Estimated by a model fitted to DFT

{"formula": "α-Al2O3", "case": "nearest-neighbour configuration of N at a site normally held by O and Fe occupying one Al site", "xc": "ML-HSE06", "fixed-charge binding energy for Fe_Al(-2) + N_O(-1) → Fe_Al–N_O(-3) [eV]": -1.04}